ML estimates for materials that may not exist.

crystal, symmetry, system, method, remark, result
KTe3, "P-421m, no. 113", -, ML-r2SCAN and r2SCAN+rVV10, -, static dielectric constant 20.8
ZnGa2SiAs4, I-42m, Sb on Si's site, ML-hybrid DFT (HSE06), further charges may be stable, transition level above valence band (+1/0) 1.35 eV
Cs4Rb2Na3Pa3O12, "P21, no. 4", -, ML-hybrid DFT (HSE06), -, estimated band gap 4.35 eV
"ScB2–Si(001) interface, with B segregated at the interface", -, -, ML-DFT (r2SCAN), -, interface energy 1.35 J/m²
Ir(110) contact to monolayer PdSe2, -, -, ML-r2SCAN+rVV10, -, unrelaxed work of separation 3.27 J/m²
TlNbSe3(010) surface, "P21/c, no. 14", -, ML-DFT (r2SCAN), -, surface energy 0.15 J/m2
Ca3Si2As4, "C2/c, no. 15", -, ML-DFT (r2SCAN), -, static dielectric constant 15.5
"cubic Ca(111)/chalcopyrite ZnSnSb2(110) interface, lattice match 3", -, -, ML-r2SCAN+rVV10, this method failed a lab check, work of separation 1.87 J/m²
La12HfO20, "I23, no. 197", "(La_Hf + Hf_La) defect complex, charge: 0", ML-DFT (r2SCAN), -, energy to exchange two nearby atoms 1.56 eV
SrScAs, "P4/nmm, no. 129", -, ML-r2SCAN+rVV10, -, estimated band gap 0.00 eV
Al0.4375Ga0.5625Sb/In0.9375Al0.0625As on In0.125Al0.875Sb(001), -, -, ML-HSE06 + SOC, this method failed a lab check, electron barrier from the first layer into the second -1.13 eV
"a-Si0.917N0.083:H (4 at.% H, ρ = 2.344 g/cm³)", -, -, ML-r2SCAN+rVV10, a learned potential made the glass, Young's modulus 118 GPa
CuFe2Pd4(100) surface, "Fd-3m, no. 227", -, an ML model of the study of adsorption in HSE06+D4 (starting from r2SCAN's structures), -, adsorption energy of OH by HSE06+D4 -0.41 eV
fcc In, -, "neutral vacancy (Vac(In)), In-rich conditions", ML-DFT (r2SCAN), -, formation energy 0.22 eV
SrAl2Ga2Si4As5, P-1, -, ML-hybrid DFT (HSE06), -, formation energy -0.38 eV/atom
amorphous Ir65Y25Ta10 oxide, -, -, ML-DFT (r2SCAN), a learned potential made the glass, static dielectric constant 16.3